Calculated results with some random noise added

Calculations on the complex formed by the lithium interstitial and arsenic at the nitrogen position (Li_i–As_N) in wurtzite gallium nitride with approximate HSE06 yield a binding energy (positive if they attract) (Fermi level at the valence band's top) of -0.3 eV.
Calculations on the complex formed by titanium at the hafnium position and aluminum at the hafnium position (Ti_Hf–Al_Hf) in monoclinic hafnium oxide with approximate HSE06 yield a transition level above valence band (-1/-2) of 4.11 eV.
With approximate r2SCAN, we obtain for N migration by the interstitial mechanism in Ti in P63/mmc (hcp) a migration barrier (in all three dimensions) of 1.81 eV.
With approximate r2SCAN, we obtain for B migration by the interstitial mechanism in C in Fd-3m (diamond-cubic, charge +1) a migration barrier (in all three dimensions) of 0.92 eV.
Calculations on the complex formed by the hydrogen interstitial and carbon at the oxygen position (H_i–C_O) in alpha-alumina with approximate HSE06 (remark: C_O–H_i(+5) may not be converged; the host may rearrange around C_O–H_i(+5); C_O(+4) may not be converged) yield a binding energy (positive if they attract) (C_O(+4) + H_i(+1) → C_O–H_i(+5)) of -0.77 eV.
With approximate HSE06, we obtain for the complex formed by the hydrogen interstitial and sodium at the magnesium position (H_i–Na_Mg) in magnesium oxide (MgO) in Fm-3m, no. 225 a transition level above valence band (0/-2) of 5.53 eV.
Calculations on the complex formed by nitrogen at the oxygen position and fluorine at the oxygen position (N_O–F_O) in cubic yttrium oxide with approximate HSE06 yield a transition level below conduction band (+3/+1) of 3.83 eV.
With approximate r2SCAN, we obtain for vanadium diffusing interstitially in rutile titanium dioxide in P42/mnm, no. 136 (q=+5) (remark: In r2SCAN a form with the displaced host atom further from the guest, or the host further rearranged, lies up to 0.3 eV below the lowest compact form) a migration barrier (along [0 0 1]) of 0.5 eV.
Calculations on magnesium diffusing interstitially in 3C-silicon carbide in F-43m, no. 216 (q=+2) with approximate HSE06 yield a migration barrier (in all three dimensions) of 2.41 eV.
Calculations on the complex formed by a cadmium monovacancy and silver at the cadmium position (V_Cd–Ag_Cd) in zincblende cadmium telluride in F-43m, no. 216 with approximate HSE06 (remark: Ag_Cd–v_Cd(-3) is lower with its parts further apart; Ag_Cd–v_Cd can rearrange into a lower defect) yield a binding energy (positive if they attract) (Ag_Cd(-1) + v_Cd(-2) → Ag_Cd–v_Cd(-3)) of -0.41 eV.
With approximate HSE06, we obtain for the complex formed by substitutional zinc and substitutional bismuth (Zn_Si–Bi_Si) in diamond cubic silicon a binding energy (positive if they attract) (Fermi level at the valence band's top) of 0.64 eV.
With approximate HSE06, we obtain for N on O's site in hexagonal La2O3 in P-3m1 a transition level above valence band (0/-1) of 2.17 eV.
Calculations on fluorine diffusing interstitially in bcc tungsten in Im-3m, no. 229 with approximate r2SCAN yield a migration barrier (in all three dimensions) of 0.31 eV.
With approximate HSE06, we obtain for the complex formed by the hydrogen interstitial and the hydrogen interstitial (H_i–H_i) in hafnium silicate (HfSiO4) in I41/amd, no. 141 a transition level above valence band (0/-2) of 5.82 eV.
With approximate HSE06, we obtain for titanium at the molybdenum position (Ti_Mo) in molybdenite (molybdenum disulfide) in P63/mmc, no. 194 a transition level below conduction band (0/-1) of 1.95 eV.
With approximate HSE06, we obtain for the complex formed by an oxygen monovacancy and yttrium at the zirconium position (V_O–Y_Zr) in zirconium silicate (ZrSiO4) in I41/amd, no. 141 a binding energy (positive if they attract) (Y_Zr(-1) + v_O(+2) → Y_Zr–v_O(+1)) of 1.35 eV.